These calculated values have been blurred a little, so none is exact.

Going by approximate r2SCAN, the lowest energy found relative to the nearest pair (charge 0, 4.78 Å apart) for N_O–Si_In in cubic In₂O₃ should be 0.27 eV.
Approximate r2SCAN with HSE06 band edges hole barrier for Ta2B on α-Ga2O3(0001) (remark: this method failed its lab check): 4.22 eV.
Estimated metastable transition level below conduction band (+6/+5) for C on O's site next to Sn on Hf's site in monoclinic HfO2 (P21/c) (remark: the host may rearrange around C_O–Sn_Hf(+6); C_O–Sn_Hf(+6) may not be converged) (approximate HSE06): 3.18 eV.
For Ti interstitial migration in zincblende ZnSe (F4̄3m, No. 216, 1+ charge state, unpaired electrons: 3) (remark: The search reached its limit of time before it had tried every likely hop, so a lower path is likelier than usual; If the spin changes on the way, to 1 unpaired electrons, the barrier in r2SCAN could be as low as 1.28 eV), the migration barrier (in all three dimensions) at the approximate r2SCAN level of theory is 1.23 eV.
For a system consisting of the interface of Ge on Si(111), the approximate r2SCAN valence band offset (Ge less Si) is about 0.79 eV.
In the case of N in place of As at the interface of In0.5Al0.5As on In0.5Ga0.5As(001) (0.72×10¹⁴ per cm²), the shift of the band offsets (In0.5Al0.5As less In0.5Ga0.5As) from approximate r2SCAN is about 0.01 eV.
The approximate r2SCAN value of the lowest energy found relative to the nearest pair (charge +2, 5.67 Å apart) for Cl_Se–Cl_Se in zincblende ZnSe (F4̄3m, No. 216) is -0.27 eV.
[approximate HSE06] The binding energy (positive if they attract) (between neutral defects) for P_C–Hᵢ in diamond (C) is about 3.28 eV.
For reference, the approximate r2SCAN+rVV10 with HSE06 band edges conduction offset (film less substrate) for the BN(0001) [P6₃/mmc]/CrN(100) [Fm3̄m] heterojunction is 1.37 eV.
Based on approximate r2SCAN with HSE06 band edges, the electron barrier for CaAg in contact with 3C-SiC(001) (remark: this method failed its lab check) is estimated at 0.25 eV.
The entry for Cu in contact with Cd₂SeTe(110) (remark: this method failed a lab check: a barrier's change between two contacts on one III–V crystal; this method failed a lab check: a barrier's change between two nitrides or other such compounds on Si or Ge) records the approximate r2SCAN with HSE06 band edges electron barrier as about -0.1 eV.
This section concerns the Sn-on-Si substitution with 7 Ti and 2 Si neighbours in the film of the a-Ti₀.₆₂Si₀.₃₈-on-Si contact (site 7, sample 4), whose segregation energy from the bulk in approximate r2SCAN (VASP, relaxed, spin orbit: False) is about 0.9 eV.
System: iron substituted for aluminum or indium at the interface between In₀.₅Al₀.₅As and the InP(001) substrate (1.43 × 10¹⁴ atoms per square centimeter); functional: approximate HSE06; segregation energy (from the interior of InP): about -0.1 eV.
The predicted transition level above valence band (+1/0) for La on Zr's site next to interstitial H in monoclinic ZrO2 (P21/c), using approximate PBE0, is 0.94 eV.
For a ZrS₂/ZrSSe van der Waals heterostructure (remark: this method failed a lab check: barrier for holes), the hole barrier from the lower sheet into the upper at the approximate r2SCAN+rVV10 with HSE06 band edges level of theory is 0.70 eV.
Here the binding energy (positive if they attract) (Hf_Zr(0) + Nb_Zr(-1) → Hf_Zr–Nb_Zr(-1)) for Hf_Zr–Nb_Zr in baddeleyite (ZrO₂) is given by approximate r2SCAN as about -0.35 eV.
Turning to beryllium substituted for gallium or indium at the interface between In₀.₅Ga₀.₅As and the InP(001) substrate (1.43 × 10¹⁴ atoms per square centimeter), the approximate r2SCAN segregation energy (from the interior of InP) amounts to about -0.2 eV.
